crystal & space group & case & functional & remark & trap level E$_t$ − E$_v$ (0/1-) [eV] \\
\hline
trigonal AlSiO$_3$ & No. 162 & N$_{O}$ center & ML-HSE06 & further charges may be stable & 2.24 \\
Na6Zn3GaHg3As15 & Pmn21 & As vacancy & ML-DD-RSH-CAM & further charges may be stable & 0.79 \\
orthorhombic lutetium fluoride & No. 63 & Mg$_{Lu}$ center & ML-HSE06 & further charges may be stable & 1.33 \\
cubic Ce$_3$N$_4$ & No. 227 & N$_{i}$ center & ML-HSE06 & further charges may be stable & 1.39 \\
cubic MgTaIrZn & No. 216 & V$_{Mg}$ center & ML-r2SCAN with HSE06 band edges & further charges may be stable & 0.01 \\
cubic In$_4$As$_3$P & No. 215 & C$_{P}$ center & ML-HSE06 & further charges may be stable & 0.03 \\
rhombohedral CaY$_2$ZrO$_6$ & No. 146 & N$_{O}$ center & ML-r2SCAN with HSE06 band edges & further charges may be stable & 2.33 \\
triclinic HoInAu$_2$O$_2$Se$_2$ & No. 2 & P$_{Se}$ center & ML-r2SCAN with HSE06 band edges & further charges may be stable; 4f levels left out & 0.36 \\
tetragonal Hf$_3$SiO$_8$ & No. 121 & Al$_{Hf}$ center & ML-r2SCAN with HSE06 band edges & further charges may be stable & 0.96 \\
cubic beryllium sulfide & No. 216 & N$_{S}$ center & ML-HSE06 & further charges may be stable & 0.40 \\
monoclinic La$_2$YAlO$_6$ & No. 14 & Y$_{La}$ center & ML-HSE06 & further charges may be stable & 5.57 \\
monoclinic Ca$_3$Ge$_2$P$_4$ & No. 14 & C$_{P}$ center & ML-r2SCAN with HSE06 band edges & further charges may be stable & 0.12 \\